| Crystal | Symmetry | Method | Average electron effective mass [m_0] |
|---|---|---|---|
| orthorhombic Hf1 Ni2 O5 | Pbam, No. 55 | ML-r²SCAN+U | 2.25 |
| RbNa2AgO2 | Pnnm | ML-DFT (r2SCAN) | 0.80 |
| trigonal Al2 Ge1 O2 Se1 Sr2 | P3m1, No. 156 | ML-r²SCAN+rVV10 | 0.34 |
| Li2MgTi3O8 | P63mc | ML-DFT (r2SCAN) | 2.67 |
| Zn4Mn3Cr(PO4)4 | Pm | ML-r²SCAN+U | 0.63 |
| MgV4CdP4Pb2O24 | C2/c | ML-r²SCAN+U | 13.2 |
| inverse weberite MnGaF₅·2H₂O | - | ML-r²SCAN+rVV10 | 0.52 |
| monoclinic O9 Rh1 Sb3 | P2₁/m, No. 11 | ML-DFT (r2SCAN) | 0.39 |
| triclinic Mn(CH₃)₂Cl₂ | P1̄, No. 2 | ML-r²SCAN+rVV10 | 6.4 |
| monoclinic Ga4 N9 P1 Si2 Sr2 | Pm, No. 6 | ML-DFT (r2SCAN) | 0.57 |
| orthorhombic Cd1 Cu2 Se2 Si1 Te2 | Fmm2, No. 42 | ML-r²SCAN+rVV10 | 0.148 |
| trigonal Cd2 Sb2 Sr1 | P3̄m1, No. 164 | ML-DFT (r2SCAN) | 0.110 |
| tetragonal Cd1 Co1 Na2 O4 | I4̄, No. 82 | ML-r²SCAN+U | 13.9 |
| trigonal O4 Ra1 Sc2 | P3̄, No. 147 | ML-r²SCAN+rVV10 | 0.82 |
| monoclinic C₆H₈O₂N₃Cl | P2₁/c, No. 14 | ML-DFT (r2SCAN) | 5.7 |
| orthorhombic Na₂(H₂SO₃)(SO₄)·H₂O | Cmc2₁, No. 36 | ML-DFT (r2SCAN) | 0.76 |